Output of a DFT surrogate for possibly hypothetical materials (not first-principles results):

Calculations on Ac₂K₂O₁₀Zr₃ (I4/mmm, #139) with ML-r2SCAN yield a mean κ_lat at 300 K with no phonon–isotope scattering (r2SCAN phonon BTE) of 2.28 W/(m K).
With ML-r2SCAN+U, we obtain for PbMoO(BO3) (Pnma) (at 300 K) an isotopically pure lattice thermal conductivity of 4.3 W/(m K).
Calculations on As₂Ga₃GeSb (Pmn2₁, #31) (temperature: 300) with ML-r2SCAN+rVV10 yield a mean κ_lat at 300 K with no phonon–isotope scattering (r2SCAN phonon BTE) of 20.2 W/(m K).
With ML-r2SCAN+U, we obtain for F₆Rb₂Ti (Fm3̄m, #225) (absolute temperature 300 K) an isotopically pure lattice thermal conductivity of 0.96 W/(m K).
Calculations on HgAuF5 (P-1) with ML-r2SCAN yield a mean κ_lat at 300 K with no phonon–isotope scattering (r2SCAN phonon BTE) of 1.09 W/(m K).
Calculations on LaTiRuO6 (P312) (at 300 K) with ML-r2SCAN+U yield an isotopically pure lattice thermal conductivity of 4.1 W/(m K).
With ML-r2SCAN+rVV10, we obtain for As₂CaCdK₂ (P4̄m2, #115) (absolute temperature 300 K) an isotopically pure lattice thermal conductivity of 1.82 W/(m K).
With ML-r2SCAN, we obtain for O₂TeY₂ (P6₃/mmc, #194) (absolute temperature 300 K) an isotopically pure lattice thermal conductivity of 10.4 W/(m K).
Calculations on Cd₂InNTe₂ (Cmc2₁, #36) (temperature: 300) with ML-r2SCAN+rVV10 yield a mean κ_lat at 300 K with no phonon–isotope scattering (r2SCAN phonon BTE) of 2.96 W/(m K).
Calculations on Ca₄O₅Sr (C2/m, #12) with ML-r2SCAN yield a mean κ_lat at 300 K with no phonon–isotope scattering (r2SCAN phonon BTE) of 8.5 W/(m K).
Calculations on Na₂O₆SiTe (Cc, #9) (absolute temperature 300 K) with ML-r2SCAN yield an isotopically pure lattice thermal conductivity of 3.9 W/(m K).
Calculations on CaSb2S6 (R3) (at 300 K) with ML-r2SCAN+rVV10 yield an isotopically pure lattice thermal conductivity of 2.63 W/(m K).
Calculations on Cd₃LiO₄Rb (Cm, #8) with ML-r2SCAN yield a mean κ_lat at 300 K with no phonon–isotope scattering (r2SCAN phonon BTE) of 1.75 W/(m K).
With ML-r2SCAN, we obtain for Sr4GaMo3RhO12 (P1) (at 300 K) an isotopically pure lattice thermal conductivity of 3.19 W/(m K).
With ML-r2SCAN+rVV10, we obtain for Ca₄NiTe₅ (R3m, #160) a mean κ_lat at 300 K with no phonon–isotope scattering (r2SCAN phonon BTE) of 1.06 W/(m K).
With ML-r2SCAN+U, we obtain for AsNiO₅V (Pnma, #62) (absolute temperature 300 K) an isotopically pure lattice thermal conductivity of 5.5 W/(m K).
With ML-r2SCAN, we obtain for AlInLiN₃P₂ (P2₁, #4) (absolute temperature 300 K) an isotopically pure lattice thermal conductivity of 19.7 W/(m K).
With ML-r2SCAN, we obtain for Zn4MoO7 (R3) (at 300 K) an isotopically pure lattice thermal conductivity of 2.07 W/(m K).
Calculations on ZnHCl (P4/nmm) (at 300 K) with ML-r2SCAN+rVV10 yield an isotopically pure lattice thermal conductivity of 2.13 W/(m K).
Calculations on Mg₄Nb₂O₉ (P3̄c1, #165) (absolute temperature 300 K) with ML-r2SCAN yield an isotopically pure lattice thermal conductivity of 7.5 W/(m K).
With ML-r2SCAN+U, we obtain for N₆O₄Si₇ (Cmc2₁, #36) (absolute temperature 300 K) an isotopically pure lattice thermal conductivity of 49 W/(m K).
Calculations on BBe₂BrO₃ (R3̄c, #167) (absolute temperature 300 K) with ML-r2SCAN yield an isotopically pure lattice thermal conductivity of 7.3 W/(m K).
Calculations on NaO₂₄P₆RbSn₈ (Pc, #7) (absolute temperature 300 K) with ML-r2SCAN yield an isotopically pure lattice thermal conductivity of 0.59 W/(m K).
With ML-r2SCAN, we obtain for O₃Rb₂Ti (Cmce, #64) (absolute temperature 300 K) an isotopically pure lattice thermal conductivity of 1.20 W/(m K).